Surrogate-model predictions for materials that may not exist.

With ML-DFT-r2SCAN, we obtain for Ta6ZrAl [Pm-3] a T_D of 265 K.
With ML-DFT-r2SCAN, we obtain for ordered Mg0.5Zn0.5Cu2 [F-43m] an imaginary part of the interband dielectric function at 1.5 eV of 8.7.
With ML-DFT-r2SCAN, we obtain for Zr2CuZn [P4/mmm] an optical dielectric constant (real part, 633 nm) of -0.8.
Calculations on Sc3Te2S [C2/m] with ML-r²SCAN+rVV10 (remark: probably metallic, and in good metals electrons carry most of the heat) yield a minimum lattice thermal conductivity of 0.746 W/m·K.
Calculations on BaPdSn2 [P4/nmm] with ML-r²SCAN+rVV10 yield an imaginary part of the interband dielectric function at 0.75 eV of 24.3.
Calculations on Pd2SnTe [P6/mmm] with ML-DFT-r2SCAN yield a lateral contraction ratio ν of 0.366.
With ML-r²SCAN+rVV10, we obtain for a CuZn (110)/CaTiO3 (001) stack (remark: this method failed a lab check) a contact angle (CA) of 119 degrees.
With ML-r²SCAN+rVV10, we obtain for a Ni (111)/diamond-type C (110) stack (remark: this method failed a lab check) a work of adhesion W_ad (at most 2γ_metal) of 4.88 J m-2.
With ML-r²SCANh, we obtain for Ga2Ge3Te2Se [P-6m2] a volumetric mass density of 5.15 g/cm³.
With ML-DFT-r2SCAN, we obtain for La8Ga2Si [C2/m] a plasmonic quality factor −ε_1/ε_2 at 633 nm of 0.27.
With ML-DFT-HSE06, we obtain for CoInGa2(BO3)4 [R-3] a reflectivity below the band gap of 0.099.
With ML-DFT-r2SCAN, we obtain for Sr2Pd6GaAs [Cm] a T_D of 217 K.